Surrogate-model predictions

According to ML-r2SCAN+rVV10, a film of YB₁₂(111) on NbAu₂(101̄0) has a work per unit area to separate the interface into two free surfaces of 6 J/m^2.